Q: What does an ML model of a dielectric-dependent hybrid + spin-orbit coupling give for β-AlGaO3/β-Al0.75Ga1.25O3 on β-Al0.25Ga1.75O3(010) (remark: this method failed a lab check)?
A: The VBO (β-AlGaO₃ relative to β-Al₀.₇₅Ga₁.₂₅O₃) is -0.03 eV.